a CuZn(110)/Zr-terminated CaZrO3(010) stack was studied in ML-r2SCAN+rVV10 (remark: this method failed a lab check), where its adhesion work (no more than twice the surface energy of the metal) equals 1.0 J m-2.
Pb(001) on SrHfO3(001) (orthorhombic perovskite structure) was studied in ML-r2SCAN+rVV10 (remark: this method failed a lab check), where its adhesion work (no more than twice the surface energy of the metal) equals 0.6 J m-2.